amorphous germanium-silicon-selenium (14 at.% Ge, 59 at.% Si and 27 at.% Se) was studied in an ML model of a learned potential, where its mass density equals 3.73 g/cm3.

Within an ML model of a learned potential, a-Si27Sc10.5O48.1N14.4 is found to have a mass density of 2.81 g/cm3.

a-Si31.6Ta3.9O47.7N16.8 was studied in an ML model of a learned potential, where its mass density equals 3.13 g/cm3.

Within an ML model of a learned potential, a-Si22.7Ti7.8Y6.7O45.8N16.9 is found to have a mass density of 3.36 g/cm3.

Within an ML model of a learned potential, a-Si20.2Sr13.7Ta6.4O38.8N20.9 is found to have a mass density of 4.35 g/cm3.

a-Si15.2La11.1Al10.7O63 was studied in an ML model of a learned potential, where its mass density equals 3.81 g/cm3.

Within an ML model of a learned potential, amorphous germanium-silicon-antimony-selenium (18 at.% Ge, 14 at.% Si, 4 at.% Sb and 64 at.% Se) is found to have a mass density of 3.79 g/cm3.

Within an ML model of a learned potential, a-Al16.3Sc11.4Si10.2O62 is found to have a mass density of 2.96 g/cm3.

Within an ML model of a learned potential, amorphous Si32Sb10Te58 is found to have a mass density of 4.46 g/cm3.

a-Si20.6Sr14.8Al3.5O61.2 was studied in an ML model of a learned potential, where its mass density equals 3.27 g/cm3.

Within an ML model of a learned potential, amorphous Sc43Si32Ni25 oxide is found to have a mass density of 3.31 g/cm3.

amorphous Sb52Al48 oxynitride with 23% N was studied in an ML model of a learned potential, where its mass density equals 4.41 g/cm3.

Within an ML model of a learned potential, amorphous germanium-antimony-selenium-sulfur (38 at.% Ge, 16 at.% Sb, 37 at.% Se and 9 at.% S) is found to have a mass density of 4.72 g/cm3.

amorphous Al15Sb6Se71As8 was studied in an ML model of a learned potential, where its mass density equals 4.21 g/cm3.

Within an ML model of a learned potential, a-Al19.5La8.6Si6.8Ta2.6O62.4 is found to have a mass density of 4.17 g/cm3.

Within an ML model of a learned potential, a-Y22.6Mg11.9Si6.6O58.9 is found to have a mass density of 4.30 g/cm3.